amorphous Ni66Zr25Al9 by ML-r2SCAN (remark: a learned potential made the glass) -> density 7.81 g/cm3
SrGa4Ni3Ir4 [Pmma] by ML-r2SCAN -> bare plasma frequency ω$_{pl}$ 3.25 eV